Estimates from a network trained on simulations (not first-principles results).

BaGe2O4 (P-1) was studied in ML-r²SCAN (remark: without LO-TO splitting), where its highest zone-center phonon equals 805 cm⁻¹.
Na2Dy2Si2CO10 (P21/c) was studied in ML-r²SCAN (remark: without LO-TO splitting), where its highest zone-center phonon equals 1523 cm⁻¹.
Within ML-r²SCAN, Ba3SnS4 (R3m) (remark: without LO-TO splitting) is found to have a highest zone-center phonon of 257 cm⁻¹.
Within ML-HSE06+D3, CuNpS2 (P21/c) (remark: without LO-TO splitting) is found to have a highest zone-center phonon of 317 cm⁻¹.